Predictions of a model fitted to DFT

ScTaO(11-20) surface in #156 by ML-DFT (r2SCAN) → work function Φ 3.46 eV
Sb(0001)/Sr-terminated orthorhombic perovskite-type SrHfO3(010) interface by ML-r2SCAN+rVV10 with HSE06 band edges → n-type Schottky barrier 3.81 eV
Sc2Sb on Ga2AsSb(110) by ML-DFT (r2SCAN) → specific interfacial energy -0.35 J/m2
SrZr0.25Hf0.75O3/KTaO3 interface, coherently strained to (001)-oriented SrTiO3 by an ML model of a dielectric-dependent hybrid+SOC (remark: this method failed a lab check) → ΔEv (SrZr0.25Hf0.75O3 relative to KTaO3) -0.07 eV
DyNiW2O8 in #2, Nb replacing W by an ML model of the study of a defect (r2SCAN, against HSE06's band edges, with one trapped carrier's self-interaction removed) (remark: further charges may be stable) → defect formation energy E_f (EF at midgap, most favorable chemical potentials) 0.29 eV
R-3m KBiS2(10-14) deposited on I-42d AgAlS2(110) by ML-r2SCAN+rVV10 with HSE06 band edges → ΔEv (KBiS2 relative to AgAlS2) -0.09 eV
InGaP (In content 81.25%)/InAsP (P content 37.5%) interface, coherently strained to (001)-oriented In0.6875Ga0.3125As by ML-HSE06+SOC (remark: this method failed a lab check) → ΔEc (InAs0.625P0.375 relative to In0.8125Ga0.1875P) -0.32 eV
Na2VO(P2O7) in #14, (100) surface, from the bulk band edges by ML-hybrid DFT (HSE06) → ionization potential 7.61 eV
HfTi2MoC4 in R-3m by ML-DFT-PBEsol → intrinsic resistivity at 300 K 42.0 μΩ cm
Sc2AlB6 in #55 by ML-DFT (r2SCAN) → plasma frequency ωp 3.60 eV
B-Sn-Ga-In-O glass (cation ratio B:Sn:Ga:In = 31:26:26:17) by ML-r2SCAN+rVV10 (remark: a learned potential made the glass) → E_form -2.03 eV/atom
Na2Mn4Mo3H6WO20 in #1 by ML-r2SCAN+U → predicted bandgap 2.23 eV
P-3m1 CaMg2Bi2(0001) deposited on Pn-3m Ag2O(110) by ML-r2SCAN+rVV10 with HSE06 band edges → ΔEv (CaMg2Bi2 relative to Ag2O) 1.46 eV
barium ruthenate (BaRuO3) in #76, (110) surface, from the bulk band edges by ML-hybrid DFT (HSE06) → ionization potential 4.29 eV
La2In5Mg3 in #115 by ML-DFT (r2SCAN) → predicted bandgap 0.00 eV
amorphous Hf55Si29Zr16 oxide by ML-r2SCAN with HSE06's shift (remark: a learned potential made the glass; this method failed a lab check) → predicted Tauc bandgap Eg 5.56 eV
Pnma YF3(010) deposited on I41/amd ZrSiO4(100) by ML-r2SCAN+rVV10 with HSE06 band edges → ΔEv (YF3 relative to ZrSiO4) -2.05 eV
film of Al3Sn on amorphous SiO2 by ML-DFT (r2SCAN) (remark: a learned potential made the glass; this method failed a lab check) → effective work function (EWF) 4.04 eV
Gd8In8AgRh7 in #189 by ML-DFT (r2SCAN) → plasma frequency ωp 2.81 eV
HfSn3O8 in #10 by ML-PBE0 (remark: without LO-TO splitting) → ω_max(Γ) 778 cm^-1
Ba3Sr3Sb4Se16 in I-4c2 by ML-r2SCAN+rVV10 → hole effective mass 1.59 mₑ
La-doped SiO2 glass (22 cation % La) by ML-DFT (r2SCAN) (remark: a learned potential made the glass) → predicted bandgap with tail states 4.52 eV
YAl2SbO6 in #2 by ML-hybrid DFT (HSE06) → high-frequency dielectric constant 3.78
ZrRu on Ga2AsSb(110) by ML-DFT (r2SCAN) → specific interfacial energy 0.54 J/m2
Sc10Te3PtN5 in #160 by ML-DFT (r2SCAN) → bulk elastic modulus 123 GPa
Mg4PtAu3 in #123 by ML-DFT (r2SCAN) → bulk elastic modulus 101 GPa
BeGaAlO4 in #62, H interstitial defect by an ML model of the study of a defect (r2SCAN, against HSE06's band edges) (remark: further charges may be stable) → defect formation energy E_f (EF at midgap, most favorable chemical potentials) 1.59 eV
film of crystalline Hf3Al on amorphous HfO2 by ML-DFT (r2SCAN) (remark: a learned potential made the glass) → unrelaxed work of separation 3.86 J/m2
neodymium oxide (Nd2O3) in #164, (01-11) surface by ML-RPBE → ΔE_ads(CO) at the RPBE level -0.31 eV
Al0.5625Ga0.4375As0.9375Sb0.0625/AlGaAs (Al content 31.25%) interface, coherently strained to (001)-oriented InAs0.125P0.875 by ML-HSE06+SOC (remark: this method failed a lab check) → ΔEv (Al0.5625Ga0.4375As0.9375Sb0.0625 relative to Al0.3125Ga0.6875As) -0.08 eV
P4/mmm CoPt(001)/F-43m AlP(110) by ML-r2SCAN+rVV10 with HSE06 band edges (remark: this method failed a lab check) → n-type Schottky barrier 0.72 eV
amorphous Nb0.6Zr0.4O2.3 on top of ML MoS2 by ML-r2SCAN with hybrid band edges (remark: a learned potential made the glass; this method failed a lab check) → conduction band offset (Nb0.6Zr0.4O2.3 relative to MoS2) 0.78 eV